Approximate values from a learned model for materials that may not exist.

Task: estimate the ML-HSE06 with spin–orbit coupling result for In0.8125Ga0.1875As/AlAs0.125Sb0.875 on In0.875Al0.125As(001) (remark: this method failed a lab check).
Answer: valence band offset Ev(In0.8125Ga0.1875As) − Ev(AlAs0.125Sb0.875) -0.17 eV

Q: What does ML-r2SCAN+rVV10 with HSE06 band edges give for V_Se in tetragonal Al3AgP2Se2 in P-4m2 (in the growth that favours it most) (remark: further charges may be stable)?
A: The energy of defect formation with the Fermi level at the gap centre is 1.63 eV.

Q: What does ML-DFT-r2SCAN give for the (0001) surface of Pb26BeS27 in R3m?
A: The ionization energy is 5.11 eV.

Task: estimate the ML-DFT-r2SCAN result for the (11-20) surface of LiTiS2 in R3m.
Answer: work function Φ 4.12 eV

Q: What does ML-r2SCAN+rVV10 give for a (100) slab of orthorhombic Al2CsSbAs in Pnma?
A: The work function Φ is 2.51 eV.

Q: What does ML-DFT-r2SCAN give for paired C-on-Se and Se-on-C antisites in trigonal Nb2CSe2 in P3m1 (charge: 0)?
A: The formation energy of a close antisite pair is 4.07 eV.

Task: estimate the ML-r2SCAN+rVV10 result for amorphous La47Ti42Ta11 oxide (remark: a learned potential made the glass).
Answer: formation energy per atom (E_form) -3.56 eV atom⁻¹

Task: estimate the ML-r2SCAN+D3 result for a-Te66Sb23Se11 (remark: a learned potential made the glass).
Answer: predicted gap without tail states 0.88 eV

Q: What does ML-r2SCAN+rVV10 give for amorphous Al62Si38 oxynitride with 10% N (remark: a learned potential made the glass)?
A: The Young's modulus is 129 GPa.

Task: estimate the ML-r2SCAN+rVV10 with HSE06 band edges result for a ZrTe2 contact to 1L-GaS (remark: this method failed a lab check).
Answer: n-SBH 1.41 eV

Task: estimate the ML-r2SCAN+rVV10 result for a Zn(10-10) contact to 1L-GeS.
Answer: unrelaxed work of separation W_sep 0.52 J/m²

Q: What does an ML model of the study of adsorption in HSE06 (starting from r2SCAN's structures) give for the (010) surface of V5Fe5PtRh in Cmmm?
A: The ΔE_F* (HSE06) is -1.40 eV.

Task: estimate the ML-DFT-HSE06 result for N_Te in rhombohedral BiSiTe3 in R-3 (remark: further charges may be stable).
Answer: charge-state transition level (0/-) referenced to the VBM 0.00 eV

Q: What does ML-DFT-HSE06 give for melilite-type MgEu2Si2O7?
A: The predicted band-gap energy is 2.27 eV.

Q: What does an ML model of a learned potential give for a-Te71Se24Sb5?
A: The specific mass is 5.59 g/cm³.

Task: estimate the ML-r2SCAN+rVV10 on a learned potential's paths result for Sr migration by the vacancy mechanism in Sr5Sb3F in I4/mcm (charge: 2, path: the easiest).
Answer: E_mig 0.79 eV

Q: What does ML-r2SCAN+rVV10 give for P63/mcm Sc5Si3(0001) on P63mc AlN(10-10) (remark: this method failed a lab check)?
A: The work of separation W_sep is 2.27 J/m².

Task: estimate the ML-DFT-r2SCAN result for Al and V on each other's sites in V3Al in Pm-3n (charge: 0).
Answer: formation energy of a close antisite pair 0.37 eV

Q: What does ML-DFT-r2SCAN give for tetragonal Pd5GeAs in P4/mmm?
A: The modulus of elasticity in shear is 43.7 GPa.

Task: estimate the ML-r2SCAN+rVV10 result for a-PbO-SiO2 (molar ratio 77:23) (remark: a learned potential made the glass).
Answer: gravimetric density 7.23 g/cm³

Task: estimate the ML-DFT-r2SCAN result for neutral V_La in monoclinic Pt2CoLa8 in C2/m (La-rich).
Answer: E_form 1.42 eV

Q: What does ML-r2SCAN+U give for LaMnF6 in I4/m (remark: without LO-TO splitting)?
A: The highest-frequency Γ mode without LO–TO splitting is 591 1/cm.

Q: What does ML-r2SCAN+rVV10 with HSE06 band edges give for P42/mnm SnO2(110) on Pa-3 SrN2O6(100)?
A: The valence band offset Ev(SnO2) − Ev(SrN2O6) is 0.99 eV.

Q: What does ML-DFT-r2SCAN give for paired Sb-on-Cd and Cd-on-Sb antisites in cubic Cd3Sb4O6F6 in I-43m (charge: 0)?
A: The formation energy of a close antisite pair is 1.93 eV.

Task: estimate the ML-DFT-HSE06 result for Sb_Ca in trigonal CrCaTeO6 in P312 (remark: further charges may be stable).
Answer: charge-state transition level (+/0) referenced to the VBM 2.14 eV

Task: estimate the ML-r2SCAN+rVV10 result for a-HfO2-ZrO2-Al2O3-SiO2 (molar ratio 63.9:23:4.7:8.4) (remark: a learned potential made the glass).
Answer: gravimetric density 7.60 g/cm³

Q: What does ML-r2SCAN+rVV10 give for a-Se84Sb8Sn8 (remark: a learned potential made the glass)?
A: The gravimetric density is 4.61 g/cm³.

Task: estimate the ML-r2SCAN, without spin-orbit coupling result for Ac2Ge2O7 in I-4c2.
Answer: electron band mass 0.43 m_e

Task: estimate the ML-DFT-HSE06 result for a (010) slab of monoclinic Be2P2S6 in C2/m (from the bulk band edges).
Answer: ionization energy 6.87 eV

Q: What does ML-DFT-r2SCAN give for orthorhombic InLa5Sc2 in Amm2?
A: The plasma energy is 2.06 eV.

Task: estimate the ML-DFT-r2SCAN result for KSr2RuO5 in Immm.
Answer: hole effective mass 8.2 m_e

Q: What does ML-r2SCAN with hybrid band edges give for amorphous Nb0.6Hf0.4O2.3 on 4H-SiC (remark: a learned potential made the glass; this method failed a lab check)?
A: The conduction band offset Ec(Nb0.6Hf0.4O2.3) − Ec(4H-SiC) is -0.05 eV.